Crystal & Symmetry & Case & Functional & Result \\
\hline
Nb₂Y₃Ag₃ & Immm, no. 71 & - & ML-r²SCAN & hyperbolic bandwidth 0.00 eV \\
Bi5Se2 & C2/c & - & ML-r²SCAN & small-sphere absorption in water over the 700–1350 nm range 3.8 μm²/μm³ \\
Ca₆Mg₂Ag₆Au & Imma, no. 74 & - & ML-r²SCAN & C12 34 GPa \\
Fm-3m BaTe(100) on P42/mnm SnO2(100), fit 2 & - & - & ML-r²SCAN+rVV10 with HSE06 band edges & conduction band step from SnO₂ to BaTe 2.0 eV \\
As₄GeC₂O & P6̄m2, no. 187 & - & ML-r²SCAN & CIELAB lightness L* 67 \\
C2H6ClCuSe & P21/c & - & ML-r²SCAN+rVV10 & C33 27 GPa \\
C₁₈H₂₆Lu₂Zn₂O₂₀ & P1̄, no. 2 & - & ML-r²SCAN+rVV10 shifted to the HSE06 gap & reciprocal dispersive power 38 \\
Fr3OI & Pm-3m & neutral O vacancy, O-rich & ML-r²SCAN+U & formation energy of the unrelaxed defect 4.0 eV \\